{"compound": "AgCdInSe3", "space_group": "Cm", "system": "S on Se's site, in the growth that favours it most", "method": "ML-r2SCAN+rVV10 with HSE06 band edges", "remark": "further charges may be stable", "defect formation energy E^f for a mid-gap Fermi level [eV]": 0.07}